Estimated by a model fitted to DFT

[ML-HSE06] beta-Si3N4 (space group P63/m), C_Si-Na_Si pair: energy lowering upon pairing, C_Si(0) + Na_Si(-2) → C_Si–Na_Si(-2) = 1.43 eV
[estimated HSE06] β-Ga2O3, complex of Ta at a Ga site and a F atom at an interstitial site: equilibrium binding energy at the host's own trapped hole's level = -0.09 eV